Compound  Space group  Case  Functional  Result
Al3 Bi3 O18 Ta3 Tl1  P1  at 300 K  ML-r²SCAN  isotopically pure lattice thermal conductivity 2.18 W/(m K)
La1 S2  P21/c  at 300 K  ML-r²SCAN  isotopically pure lattice thermal conductivity 2.86 W/(m K)
Bi1 Rh1 Zr1  P63mc  -  ML-r²SCAN  mean lattice thermal conductivity with one isotope of each element at 300 K by the Boltzmann equation in r2SCAN 5.1 W/(m K)
Nb2 O6 Pb1  Amm2  -  ML-r²SCAN  mean lattice thermal conductivity with one isotope of each element at 300 K by the Boltzmann equation in r2SCAN 2.32 W/(m K)
Ba2SrLa3B3S12  P4/mbm  -  ML-r²SCAN  mean lattice thermal conductivity with one isotope of each element at 300 K by the Boltzmann equation in r2SCAN 1.14 W/(m K)
GaC3H7S2  C2/c  temperature: 300  ML-r²SCAN+rVV10  mean lattice thermal conductivity with one isotope of each element at 300 K by the Boltzmann equation in r2SCAN 1.59 W/(m K)
Al2 S8 Zn5  P1  temperature: 300  ML-r²SCAN  mean lattice thermal conductivity with one isotope of each element at 300 K by the Boltzmann equation in r2SCAN 12.0 W/(m K)
Ca1 Cr2 Se4  Pn-3  -  ML-r²SCAN+rVV10  mean lattice thermal conductivity with one isotope of each element at 300 K by the Boltzmann equation in r2SCAN 4.0 W/(m K)
O9 Po4  P212121  -  ML-r²SCAN+rVV10  mean lattice thermal conductivity with one isotope of each element at 300 K by the Boltzmann equation in r2SCAN 1.59 W/(m K)
As6 La6 O3 S18 Sc2  Immm  -  ML-r²SCAN+rVV10  mean lattice thermal conductivity with one isotope of each element at 300 K by the Boltzmann equation in r2SCAN 0.92 W/(m K)
ordered Ga0.25Al0.75Sb  R3m  -  ML-r²SCAN  mean lattice thermal conductivity with one isotope of each element at 300 K by the Boltzmann equation in r2SCAN 40 W/(m K)
S2 Te1 Y2  Immm  -  ML-r²SCAN+rVV10  mean lattice thermal conductivity with one isotope of each element at 300 K by the Boltzmann equation in r2SCAN 5.0 W/(m K)
K2Na9LiAl2As6  P1  temperature: 300  ML-r²SCAN  mean lattice thermal conductivity with one isotope of each element at 300 K by the Boltzmann equation in r2SCAN 0.64 W/(m K)
Bi3 O14 Ru1 Sb3 Ta1  P21  -  ML-r²SCAN  mean lattice thermal conductivity with one isotope of each element at 300 K by the Boltzmann equation in r2SCAN 1.44 W/(m K)
N2 Ni1 O4  P42/mbc  -  ML-r²SCAN  mean lattice thermal conductivity with one isotope of each element at 300 K by the Boltzmann equation in r2SCAN 6.1 W/(m K)
Al1 In2 Sb3 Si2 Sn4  P21  temperature: 300  ML-r²SCAN  mean lattice thermal conductivity with one isotope of each element at 300 K by the Boltzmann equation in r2SCAN 7.7 W/(m K)
Ge1 La2 N4 Se1  Pbcm  at 300 K  ML-r²SCAN  isotopically pure lattice thermal conductivity 4.0 W/(m K)
Dy2 S4 Zn1  Fd-3m  -  ML-r²SCAN+rVV10  mean lattice thermal conductivity with one isotope of each element at 300 K by the Boltzmann equation in r2SCAN 5.6 W/(m K)
Cu2 Ge2 Hg1 Se2 Si1  C2  at 300 K  ML-r²SCAN+rVV10  isotopically pure lattice thermal conductivity 1.42 W/(m K)
Ba3 O8 Ta2  R-3m  at 300 K  ML-r²SCAN  isotopically pure lattice thermal conductivity 1.21 W/(m K)
Ba2ZnSbN  P21/m  at 300 K  ML-r²SCAN+rVV10  isotopically pure lattice thermal conductivity 2.33 W/(m K)
B4 Li1 O10 Sc1 Sr2  P21  -  ML-r²SCAN  mean lattice thermal conductivity with one isotope of each element at 300 K by the Boltzmann equation in r2SCAN 1.95 W/(m K)
F1 P1 Sr1 Zn1  P4/nmm  at 300 K  ML-r²SCAN+rVV10  isotopically pure lattice thermal conductivity 6.7 W/(m K)
Hf1 Hg1 O3  Pnma  at 300 K  ML-r²SCAN  isotopically pure lattice thermal conductivity 2.84 W/(m K)
AgCd3GaS5  P1  -  ML-r²SCAN  mean lattice thermal conductivity with one isotope of each element at 300 K by the Boltzmann equation in r2SCAN 1.84 W/(m K)
Al1 Ca1 N3 Si1  P21  temperature: 300  ML-r²SCAN+rVV10  mean lattice thermal conductivity with one isotope of each element at 300 K by the Boltzmann equation in r2SCAN 23.7 W/(m K)
O8 Pt1 Sn3  Cmmm  temperature: 300  ML-r²SCAN  mean lattice thermal conductivity with one isotope of each element at 300 K by the Boltzmann equation in r2SCAN 39 W/(m K)
Al1 B1 Fe1 O4  Pnma  temperature: 300  ML-r²SCAN  mean lattice thermal conductivity with one isotope of each element at 300 K by the Boltzmann equation in r2SCAN 10.8 W/(m K)
Ni1 P2  P21/c  at 300 K  ML-r²SCAN  isotopically pure lattice thermal conductivity 44 W/(m K)
Sr2(VO4)Cl  Pbcm  at 300 K  ML-r²SCAN  isotopically pure lattice thermal conductivity 1.95 W/(m K)
BaAu2(TeO4)4  I4/mcm  at 300 K  ML-r²SCAN  isotopically pure lattice thermal conductivity 6.4 W/(m K)
In3 La1 Te6  C2  temperature: 300  ML-r²SCAN  mean lattice thermal conductivity with one isotope of each element at 300 K by the Boltzmann equation in r2SCAN 0.67 W/(m K)